Estimates for ideal, clean interfaces

fcc Al (100)/cubic Ge (111) stack
functional: ML-predicted r2SCAN+rVV10
remark: this method failed a lab check: work of separation
work of separation: 1.9 J/m²

RuAl (110) coating on HfSi (210) (FeB type)
functional: ML-predicted r2SCAN+rVV10
remark: this method has passed no lab check, and failed one on pairs that react
work of separation: 3.8 J/m²